# Predictions of a model fitted to DFT for possibly hypothetical materials (not first-principles results)

- amorphous Ni41Hf26Si22Te11 oxide: ML-r2SCAN+rVV10 (remark: a learned potential made the glass) formation energy -2.60 eV/atom
- Ti0.7Nb0.18La0.12O2.03 glass: ML-r2SCAN+rVV10 (remark: a learned potential made the glass) formation energy -3.31 eV/atom
- aluminum silicon oxynitride glass (Si/(Al+Si) = 0.48, N/(N+O) = 0.51): ML-r2SCAN+rVV10 (remark: a learned potential made the glass) formation energy -2.07 eV/atom
- tantalum calcium oxynitride glass (Ca/(Ta+Ca) = 0.33, N/(N+O) = 0.45): ML-r2SCAN+rVV10 (remark: a learned potential made the glass) formation energy -2.33 eV/atom
- amorphous Si45Y36Al19 oxide: ML-r2SCAN+rVV10 (remark: a learned potential made the glass) formation energy -3.35 eV/atom
- amorphous As67Sn16Zn13Si4 oxide: ML-r2SCAN+rVV10 (remark: a learned potential made the glass) formation energy -1.64 eV/atom
- glassy Fe0.64Hf0.12Zr0.03B0.21: ML-r2SCAN (remark: a learned potential made the glass) formation energy -0.05 eV/atom
- amorphous P55Al45 oxynitride with 28% N: ML-r2SCAN+rVV10 (remark: a learned potential made the glass) formation energy -2.25 eV/atom
- Sb0.49Te0.23Se0.28 glass: ML-r2SCAN+rVV10 (remark: a learned potential made the glass) formation energy -0.05 eV/atom
- Al0.73N0.27 glass (2.450 g/cm3): ML-r2SCAN+rVV10 (remark: a learned potential made the glass) formation energy -0.54 eV/atom
- glassy Co0.76Ta0.13Fe0.11: ML-r2SCAN (remark: a learned potential made the glass) formation energy 0.07 eV/atom
- glassy Ni0.74Ta0.12B0.14: ML-r2SCAN (remark: a learned potential made the glass) formation energy -0.13 eV/atom